Surrogate-model predictions

When Pnnm Ti2Se (100) covered by Pm-3m TmAu (100) is calculated with ML-r²SCAN+rVV10, the work of separation is 3.01 J/m².